Task: estimate the ML-DFT (r2SCAN) result for Sc4IrCo3 (#123).
Answer: minimum plasma energy ħω_p 2.89 eV

Task: estimate the ML-DFT (r2SCAN) result for Ac4InSnO (#63).
Answer: minimum plasma energy ħω_p 1.68 eV

Q: What does ML-DFT (r2SCAN) give for Ba3Sn3PdRh (Cmcm)?
A: The minimum plasma energy ħω_p is 1.43 eV.

Q: What does ML-DFT (r2SCAN) give for Ti4Be12GaB13 (#12)?
A: The minimum plasma energy ħω_p is 2.19 eV.

Q: What does ML-DFT (r2SCAN) give for Sr3Y4In4 (#71)?
A: The minimum plasma energy ħω_p is 0.97 eV.

Q: What does ML-DFT (r2SCAN) give for PdAuAs4 (#123)?
A: The minimum plasma energy ħω_p is 5.28 eV.

Task: estimate the ML-DFT (r2SCAN) result for Sc4NbPd5 (#123).
Answer: minimum plasma energy ħω_p 4.20 eV

Task: estimate the ML-DFT (r2SCAN) result for ZnRh4FeAl2 (#3).
Answer: minimum plasma energy ħω_p 3.93 eV

Q: What does ML-r²SCAN+rVV10 give for Ba2Au3InAs4 (P-4m2)?
A: The minimum plasma energy ħω_p is 1.19 eV.

Task: estimate the ML-DFT (r2SCAN) result for HfAu2Zn (#59).
Answer: minimum plasma energy ħω_p 4.56 eV

Task: estimate the ML-DFT (r2SCAN) result for Sr2Nb3Ge (#25).
Answer: minimum plasma energy ħω_p 1.31 eV

Q: What does ML-DFT (r2SCAN) give for YIr6Ge3Sb (#187)?
A: The minimum plasma energy ħω_p is 2.71 eV.

Q: What does ML-DFT (r2SCAN) give for PtAg12Zn6 (#148)?
A: The minimum plasma energy ħω_p is 6.20 eV.

Task: estimate the ML-DFT (r2SCAN) result for TaTiAuAg (#99).
Answer: minimum plasma energy ħω_p 2.60 eV

Task: estimate the ML-DFT (r2SCAN) result for Sc8In6W13C7 (P4/mmm).
Answer: minimum plasma energy ħω_p 1.36 eV

Task: estimate the ML-DFT (r2SCAN) result for Y2Cr3As2Ir2Rh (#115).
Answer: minimum plasma energy ħω_p 1.45 eV